# Approximate values from a learned model for known or invented materials (not simulated directly)

We ran ML-DFT (r2SCAN) on francium lead fluoride (Fr₂Pb₂F₇) in C2/m, No. 12 and found that its minimum unscreened plasma frequency is 0.37 eV.
When intermetallic YPt₈Ag₃ in R3m, No. 160 is calculated with ML-DFT (r2SCAN), the minimum unscreened plasma frequency is 4.09 eV.
We ran ML-DFT (r2SCAN) on intermetallic Ba₃Mn₄La₂ in C2/m, No. 12 and found that its minimum unscreened plasma frequency is 0.89 eV.
We ran ML-DFT (r2SCAN) on La2Ru12Ga7 in P-6 and found that its minimum unscreened plasma frequency is 1.65 eV.
When Ba3Ca10Cu2Ag in Cmm2 is calculated with ML-DFT (r2SCAN), the minimum unscreened plasma frequency is 1.58 eV.
When Mg3Ni2Pd7 in Pbcn is calculated with ML-DFT (r2SCAN), the minimum unscreened plasma frequency is 3.50 eV.
We ran ML-DFT (r2SCAN) on intermetallic HfZrZnMg in I4̄m2, No. 119 and found that its minimum unscreened plasma frequency is 2.07 eV.
We ran ML-DFT (r2SCAN) on intermetallic NiZnGa in Pmmm, No. 47 and found that its minimum unscreened plasma frequency is 5.34 eV.
When intermetallic Nb₃V₅Ir₄Pt₈ in Pm, No. 6 is calculated with ML-DFT (r2SCAN), the minimum unscreened plasma frequency is 2.03 eV.
When intermetallic Au₂RhIn in P4/mmm, No. 123 is calculated with ML-DFT (r2SCAN), the minimum unscreened plasma frequency is 3.41 eV.
When intermetallic Zr₂₀AlV₃Rh₂₄ in Immm, No. 71 is calculated with ML-DFT (r2SCAN), the minimum unscreened plasma frequency is 1.79 eV.
When intermetallic LaCa₅Ru₆ in Cmmm, No. 65 is calculated with ML-DFT (r2SCAN), the minimum unscreened plasma frequency is 2.84 eV.
When intermetallic Zr₂IrPdGa₂ in Pmma, No. 51 is calculated with ML-DFT (r2SCAN), the minimum unscreened plasma frequency is 2.43 eV.
When beryllium iron germanide (BeFe₃Ge₂) in P6₃/mmc, No. 194 is calculated with ML-DFT (r2SCAN), the minimum unscreened plasma frequency is 3.20 eV.
We ran ML-DFT (r2SCAN) on hafnium titanium silicide (HfTiSi₂) in P6₃mc, No. 186 and found that its minimum unscreened plasma frequency is 2.74 eV.
When intermetallic PtZnIn in P6̄2m, No. 189 is calculated with ML-DFT (r2SCAN), the minimum unscreened plasma frequency is 5.37 eV.